These calculated values have been blurred a little, so none is exact

{"formula": "m-hafnium(IV) oxide", "case": "N_O–Lu_Hf center", "xc": "approximate HSE06 hybrid DFT", "remark": "the host may rearrange around Lu_Hf–N_O(+3); the host may rearrange around Lu_Hf–N_O(+2)", "transition level above valence band (+3/+2) [eV]": 1.73}